amorphous Sb55Bi22Te23 by ML-r2SCAN+rVV10 (remark: a learned potential made the glass) → density 6.5 g/cm³
AlTe3PO10 in Fddd, (112) surface, from the bulk band edges by ML-r²SCAN → ionization energy 7.1 eV
tetragonal Mn2CoSnC (001) in P4/mmm, No. 123 by ML-r²SCAN → surface energy 1.2 J/m²
amorphous SiO2/HfO2 with an oxide layer of 75% La and 25% Yb by ML-r²SCAN (remark: a learned potential made the glass; this method failed a lab check; the HfO2 is largely crystalline) → threshold shift -0.56 V
B1 cadmium oxide (100) on cubic scandium oxide (100), coincidence cell 2 by ML-r2SCAN+rVV10 (remark: this method failed a lab check) → work of separation 1.4 J/m²
triclinic Al2GaAg13 in P1, No. 1 by ML-r2SCAN, quasi-harmonic to first order → mean linear thermal expansion at 300 K by r2SCAN 21 10⁻⁶/K
amorphous Nb-Ti-Hf-O (cation ratio Nb:Ti:Hf = 45:34:21) by ML-r2SCAN+rVV10 (remark: a learned potential made the glass) → formation energy -3.2 eV/atom
1L-SnSe2 in contact with zirconium silicon telluride by ML-r2SCAN+rVV10 → unrelaxed work of separation 0.3 J/m²